Machine-learning estimates, not calculations

Calculations on a complex of substitutional tantalum on the hafnium sublattice and a potassium interstitial in HfZrO4 (Pc) (an ordered alloy) with ML-predicted HSE06 yield a fixed-charge binding energy for Ta_Hf(0) + K_i(+1) → Ta_Hf–K_i(+1) of 0.21 eV.
With ML-estimated HSE06, we obtain for an extra Cu atom between lattice sites and an interstitial Fe atom side by side in wurtzite ZnO a binding energy of the neutral pair of 0.27 eV.
With surrogate HSE06, we obtain for one Ba atom in place of a host Zn atom immediately neighbouring one Fe atom in place of a host In atom in InGaZnO4 (P2/m) (an ordered alloy) a binding energy of the 0 complex of 0.21 eV.
With ML-estimated HSE06, we obtain for the Ga_Mg-Sc_Mg pair in rock-salt MgO a binding energy (positive if they attract) (between neutral defects) of 1.5 eV.
Calculations on Ga on Al's site next to interstitial Fe in alpha-Al2O3 with surrogate HSE06 yield a defect-pair binding energy for Ga_Al(0) + Fe_i(0) → Ga_Al–Fe_i(0) of 0.27 eV.
Calculations on Zr substituting for Ga beside In at a Ga site in zinc-blende GaAs with ML-HSE06 yield a binding energy (positive if they attract) (In_Ga(0) + Zr_Ga(+1) → In_Ga–Zr_Ga(+1)) of 0 eV.
With ML-estimated HSE06, we obtain for the first-neighbour pair formed by Hf at a site normally held by Ga and a single Mn atom replacing Ga in monoclinic Ga2O3 a binding energy (positive if they attract) (between neutral defects) of 1.97 eV.
With ML-estimated HSE06, we obtain for the As-on-Sr substitution paired with Li occupying one Sr site at nearest-neighbour distance in antiferrodistortive SrTiO3 a complex binding energy for total charge -2 of 0.09 eV.
Calculations on the Ag_Si-As_Si pair in α-quartz SiO2 (P3221) with ML-estimated HSE06 yield a binding energy (positive if they attract) (Ag_Si(-3) + As_Si(+1) → Ag_Si–As_Si(-2)) of 3.2 eV.
Calculations on a chlorine atom at an interstitial site beside substitutional palladium on the silicon sublattice in silicon with ML-predicted HSE06 yield a fixed-charge binding energy for Pd_Si(-1) + Cl_i(0) → Pd_Si–Cl_i(-1) of 1.34 eV.
With surrogate HSE06, we obtain for the Ti_Al substitutional defect immediately neighbouring substitutional Sn on the Al site in w-AlN a binding energy (positive if they attract) (between neutral defects) of 0.66 eV.
With ML-HSE06, we obtain for Zn occupying one Si site and the Zr_Si substitutional defect on neighbouring sites in β-Si3N4 (P63/m) a fixed-charge binding energy for Zn_Si(-2) + Zr_Si(0) → Zn_Si–Zr_Si(-2) of 0.17 eV.
With ML-estimated HSE06, we obtain for I on the O sublattice directly beside an interstitial F atom in rutile TiO2 a neutral-state association energy of 3 eV.
With surrogate HSE06, we obtain for the nearest-neighbour configuration of In on the La sublattice and one N atom in place of a host O atom in hexagonal La2O3 (P-3m1) a pair binding energy (In_La(0) + N_O(+3) → In_La–N_O(+3)) of 1.06 eV.
With ML-HSE06, we obtain for the Ti_Si substitutional defect immediately neighbouring the Cr interstitial in 4H-SiC (P63mc) a reaction energy gain for Ti_Si(0) + Cr_i(+1) → Ti_Si–Cr_i(+1) of 0.71 eV.
Calculations on P at a site normally held by Sb immediately neighbouring a vacant Ga site in zinc-blende GaSb with surrogate HSE06 yield a pair binding energy for a Fermi level at mid-gap of 0.17 eV.
With ML-estimated hybrid DFT (HSE06), we obtain for a defect pair of a substitutional tin impurity at the hafnium site and interstitial vanadium in monoclinic hafnia a binding energy (positive if they attract) (between neutral defects) of 0.51 eV.
Calculations on one C atom in place of a host Ga atom next to F occupying one N site in wurtzite GaN (P63mc) with estimated HSE06 yield an energy released by the reaction C_Ga(+1) + F_N(0) → C_Ga–F_N(+1) of 2.09 eV.
With surrogate HSE06, we obtain for the nearest-neighbour configuration of one Ag atom in place of a host Ge atom and the Pt_Si substitutional defect in SiGe, ordered as zinc blende (the real alloy is random) a binding energy for Ag_Ge(-1) + Pt_Si(-1) → Ag_Ge–Pt_Si(-2) of 0.82 eV.
Calculations on Zn on Y's site next to a vacancy of Y in bixbyite Y2O3 with ML-predicted HSE06 yield a binding energy with pair and constituents neutral of 1.36 eV.
Calculations on the Be_Ge-Lu_Ge pair in rutile GeO2 with ML-estimated HSE06 yield a binding energy at E_F = mid-gap of -0.23 eV.
Calculations on a single Mo atom replacing S with Sn substituting for Mo as its nearest neighbour in 2H-MoS2 (P63/mmc) with surrogate HSE06 yield an energy gain upon Mo_S(0) + Sn_Mo(-2) → Mo_S–Sn_Mo(-2) of 0.43 eV.
With ML-HSE06, we obtain for N on As's site next to interstitial Cr in In0.5Ga0.5As, with In and Ga in alternate (001) planes (the real alloy is mostly random) a binding energy (positive if they attract) (N_As(0) + Cr_i(+1) + e⁻ → N_As–Cr_i(0)) of 0.38 eV.
With ML-estimated HSE06, we obtain for a single Cu interstitial directly beside a vacancy on the In sublattice in bixbyite In2O3 a pair binding energy (v_In(-1) + Cu_i(+1) → v_In–Cu_i(0)) of 3.36 eV.